- C₁₁H₁₈O₄ (P2₁), (100) surface: ML-r²SCAN+D4 surface energy 0.08 J/m²
- single-layer GaS in contact with Hf(101̄0): ML-r²SCAN+rVV10 unrelaxed work of separation 6.13 J/m²
- Ni5 Pd1 Y3 Zn7 (C2/m): ML-r²SCAN bulk modulus 113 GPa
- K₀.₅Ag₀.₅Nb₀.₅Sb₀.₅O₃–SrZr₀.₇₅Ti₀.₂₅O₃ heterointerface, pseudomorphic on PrScO₃(001): an ML model of a dielectric-dependent hybrid + SOC (remark: this method failed a lab check) hole barrier from the first layer into the second 0.27 eV
- film of Y₀.₇La₀.₃O₁.₀₉N₀.₂₇ on Ge₇Sn: ML-r²SCAN with hybrid band edges (remark: a learned potential made the glass; this method failed a lab check) electron barrier 2.30 eV
- ordered Mg₀.₅Cd₀.₅GeAs₂ (I4̄), point defect Nd_{Mg}: ML-HSE (remark: further charges may be stable; 4f levels left out) transition level above valence band (+1/0) 1.08 eV
- Bi2 Hf6 Nb1 (P4/mmm): ML-r²SCAN plasma frequency 3.03 eV
- Au1 Mo6 Na11 O24 (P1), (010) surface: ML-r²SCAN surface energy 0.37 J/m²
- HfTiWCO8 (C2/m): ML-r²SCAN+rVV10 shear modulus 53 GPa
- 2L-FeBr₃: ML-r²SCAN+rVV10 (remark: this method failed a lab check) work of separation 0.202 J/m²
- C1 Ga2 La4 (P1̄): ML-r²SCAN plasma frequency 1.64 eV
- Se3 Te1 (P31m): ML-r²SCAN+rVV10 estimated band gap 0.63 eV
- Br8 Mn1 Pb2 Sr1 (P2/m): ML-r²SCAN+U+rVV10 (remark: without LO-TO splitting) top optical phonon 181 cm⁻¹
- F5 Li2 Pd1 (Cmcm): ML-r²SCAN hole mass 1.61 m_e
- Cs3 O14 Sb1 Si2 Sn3 (P321): ML-r²SCAN estimated band gap 3.34 eV
- interface between crystalline Ru₃WC₄ and Al₂O₃: ML-r²SCAN (remark: a learned potential made the glass; this method failed a lab check) effective work function 4.43 eV
- F10H8As2S (P-1): ML-r²SCAN+rVV10 mean electron mass 3.9 electron masses
- YIr₂(111)/tetragonal GeO₂(100) interface: ML-r²SCAN+rVV10 with HSE06 band edges (remark: this method failed a lab check) electron barrier 0.02 eV
- As1 Br3 Cd12 I9 Sb3 (P2₁/m): ML-r²SCAN+rVV10 hole mass 0.59 m_e
- CuSnS4 (P21/c): ML-r²SCAN shear modulus 32.2 GPa
- Sb(0001)/C54-type TiSi₂(001): ML-r²SCAN+rVV10 (remark: this method failed a lab check) work of separation 0.96 J/m²
- amorphous Ge91H9 at 2.144 g/cm³: ML-r²SCAN+rVV10 (remark: a learned potential made the glass) formation energy 0.31 eV/atom
- Mo6 W1 (P6₃/m), (0001) surface: ML-r²SCAN work function 4.41 eV
- Fm-3m Au(111) on Fm-3m NaBr(100): ML-r²SCAN+rVV10 with HSE06 band edges (remark: this method failed a lab check) electron barrier 2.87 eV
- C1 Ga2 N2 O2 (P3̄m1), (011̄1) surface, from the bulk band edges: ML-HSE ionization potential 7.71 eV
- non-crystalline K₂O/P₂O₅-doped SiO₂ (18.8 mol% K₂O and 2.4 mol% P₂O₅): ML-r²SCAN+rVV10 (remark: a learned potential made the glass) formation energy -2.82 eV/atom
- As6 Ba11 Co3 Nb8 (P4mm): ML-r²SCAN shear modulus 15.7 GPa
- Co1 Lu9 Rh4 Si4 Tl15 (P2/m): ML-r²SCAN plasma frequency 2.80 eV
- Mg4SnAs4 (Cmcm), (010) surface: ML-r²SCAN+rVV10 surface energy 0.68 J/m²
- IrSi3P2 (P1), (011) surface, from the bulk band edges: ML-r²SCAN ionization potential 5.23 eV
- interface between crystalline Ru₃Ir and Al₂O₃, interfacial oxygen 7 nm⁻²: ML-r²SCAN (remark: a learned potential made the glass) unrelaxed work of separation 1.27 J/m²
- Na9 S6 Sm1 (I4/m), Sm/Na site exchange, charge: 0: ML-r²SCAN+rVV10 energy to exchange two nearby atoms 1.21 eV